Estimates, from a fitted model

# ML-estimated energy gap [eV]; ML-estimated dielectric constant; ML-estimated Debye temperature [kelvin]
TlTaSBr4 is 2.3 16 110
FeTi2ClO7 is 2.3 13 380
Zn3BeMnCs2S6 is 3.4 9 250
Na0.19K0.81OsO3 is 0.10 32 400
AlPSe4 is 2.4 7.9 190
K3Ge7Al3O20 is 5.5 7.4 470
Sm3WNO9 is 3.3 18 360
Na2KSb7S12 is 1.8 32 200
rhombohedral NaYS1.8O0.2 (R-3m) is 3.9 12 350
Bi1.87Ga0.13S3 is 1.3 68 190
Ho0.98Er0.02FeO3 is 2.1 27 480
NaLiTe0.97O0.03 is 2.9 11 240
Ag5PS4Cl1.8Br0.2 is 2.7 11 160
CuAs2 is 1.0 18 300
IrTlS is 0.71 21 150
Cd0.55Hg0.45Se is 0.73 15 160
GeH6C2S is 5.0 4.1 220
Cu2GeS1.5O1.5 is 1.9 11 310
La2.3Tb0.7MgAlS7 is 2.8 18 310
CeFe3.9Os0.1P12 is 0.12 33 660
Pb3C8S7N8 is 3.3 15 190
In4Al3S10 is 2.7 10 260
CrLaSO6 is 3.7 11 440
Cr0.5Tb0.5SBr is 1.6 10 210